Estimates, from a fitted model

Columns: ML-estimated thermal conductivity [W m⁻¹ K⁻¹]; ML-estimated T_m [K]
Sr3Cu3Sb4 | 2.45, 1294
Mn3Ge2Se6 | 2.73, 1143
Cu3C | 30.2, 1223
AgCl₃Zn | 0.500, 524
Cd₀.₈₂Mn₀.₁₈Te | 1.75, 1175
CrSbSe | 3.04, 1219
Cl₄Li₂Pt (space group P4/mmm) | 1.21, 705
Co₂KP₂ | 19.0, 1341
B₂Ni₅Te | 19.9, 1409
Mg₂Si₀.₃₄Ge₀.₆₆ | 3.86, 1350
K₂Mn₂O₁₅Sn₄Zn₄ | 2.84, 1587
CaTa₃.₆₉P₀.₃₁O₁₁ | 2.82, 1939
Dy₃In₅O₁₂ | 6.5, 2214
LuNiTe | 7.8, 1682
Mg₂Ge₀.₇₂Si₀.₂₈ | 3.89, 1350
GeLa₃LiS₇ | 1.10, 1569
Cd0.6Mn0.4Te | 1.47, 1172
Gd₂.₉₉Pb₀.₀₁Fe₅O₁₂ | 4.58, 1877
LiLaSiSe4 (space group Ama2) | 1.03, 1295
CsAg5O0.05Te2.95 | 0.169, 1018
Ga7InAs8 (space group F-43m) | 10.8, 1321
CdSe₄W₂ | 3.20, 1586
Ca0.04Ni0.96O (space group R-3m) | 16.8, 2145
HfO₅ | 3.15, 1029